Estimates, from a fitted model

# ML-estimated Young's modulus [GPa]
Dy2B2S3O3, 76
Cu3Si, 167
Nb2H3C3O2, 88
C3HfTiW, 480
Ti2MnC, 220
S0.9O0.1 (P3121), 17.2
Nb6B5, 464
Tb2Mg, 52
Ca3Sr2Ge2N6, 117
Co3Ga2O6, 189
Ca2IrZrO6, 172
Cs14La4O13, 27.4
TiC0.34N0.66, 478
TiMnCo2Sb2, 157
Ta0.8V0.2C, 505
Fe0.983Ni0.5017Pt1.5053Mn0.009, 216
TiNbNi3, 203
Lu2Zr2O7, 238
BaCuBiMo, 68
Tl3VO4, 27.0
Co2.7Fe1.3N, 196
Pr2Ge2O7, 140
Mn13Ge126, 120
Hf0.2Ti0.8, 116